Machine-learning estimates, not calculations

Q: What does estimated r2SCAN meta-GGA give for diffusion of the Al_N-V_N complex in WC-type TaN in P-6m2, hexagonal?
A: The migration barrier is 5.15 eV.

Q: What does surrogate r2SCAN meta-GGA give for diffusion of the P_As-V_As complex in AlAs (charge state +1)?
A: The migration barrier is 2.51 eV.

Task: estimate the estimated HSE06 hybrid DFT result for diffusion of the As_O-V_O complex in polar orthorhombic HfO2 in Pca21, orthorhombic (charge state -1).
Answer: migration barrier 3.2 eV

Task: estimate the estimated r2SCAN meta-GGA result for diffusion of interstitial Co in 3C-SiC in F-43m, cubic (charge state 0).
Answer: migration barrier 1.61 eV

Q: What does estimated r2SCAN meta-GGA give for diffusion of interstitial Ru in tetragonal ZrO2 in P42/nmc, tetragonal (charge state +1)?
A: The migration barrier is 1.87 eV.

Task: estimate the surrogate r2SCAN meta-GGA result for diffusion of the Na_Ga-V_Ga complex in GaAs (charge state -5).
Answer: migration barrier 2.13 eV

Task: estimate the ML-predicted r2SCAN meta-GGA result for diffusion of interstitial Al in α-quartz SiO2 in P3221, trigonal (charge state -1).
Answer: migration barrier 1.35 eV

Q: What does ML-estimated HSE06 hybrid DFT give for P migration by the interstitial mechanism in MoS2 in P63/mmc (bulk 2H, charge +3)?
A: The migration barrier is 1.34 eV.

Q: What does surrogate HSE06 hybrid DFT give for diffusion of interstitial Lu in wurtzite BeO in P63mc, hexagonal (charge state +1)?
A: The migration barrier is 1.3 eV.

Task: estimate the estimated HSE06 hybrid DFT result for diffusion of interstitial P in rhombohedral YOF in R-3m, rhombohedral (charge state +1).
Answer: migration barrier 1.23 eV

Task: estimate the ML-predicted r2SCAN meta-GGA result for diffusion of the Sc_Ca-V_Ca complex in fluorite-type CaF2 in Fm-3m, cubic (charge state -1).
Answer: migration barrier 2.2 eV

Q: What does estimated r2SCAN meta-GGA give for diffusion of the Ni_Ga-V_Ga complex in GaN (charge state -2)?
A: The migration barrier is 2.25 eV.

Task: estimate the estimated r2SCAN meta-GGA result for diffusion of interstitial Sc in cuprite Cu2O in Pn-3m, cubic (charge state +3).
Answer: migration barrier 0.61 eV

Task: estimate the estimated r2SCAN meta-GGA result for diffusion of interstitial Ta in hexagonal La2O3 in P-3m1, trigonal (charge state +3).
Answer: migration barrier 1.73 eV

Q: What does ML-estimated r2SCAN meta-GGA give for diffusion of interstitial Au in θ-Al2O3 in C2/m, monoclinic (charge state +3)?
A: The migration barrier is 1.17 eV.

Task: estimate the ML-HSE06 hybrid DFT result for diffusion of interstitial Se in α-quartz GeO2 in P3121, trigonal (charge state +2).
Answer: migration barrier 1.07 eV